ML estimates (not first-principles results).

When monoclinic MgAu₂ZnGa (P2/m, monoclinic) is calculated with ML-r²SCAN, the ρ × λ (worst axis) is 17 ×10⁻¹⁶ Ω m².
When monoclinic C₆H₅FN₂O₂ (P2₁/c, monoclinic) is calculated with ML-r2SCAN+rVV10 shifted to the HSE06 gap, the ideal solar cell efficiency for a 0.5 μm thick absorber with direct absorption only is 1 %.
We ran ML-r²SCAN on rhombohedral Pt₃CuSi₆ (R3̄m, rhombohedral) (remark: probably metallic, and in good metals electrons carry most of the heat) and found that its theoretical minimum κ_L is 0.83 W/(m K).
We ran ML-r2SCAN+rVV10 and r2SCAN on RbTmSiS4 (P212121) and found that its longitudinal piezoelectric g constant maximised over direction is 5 mV m/N.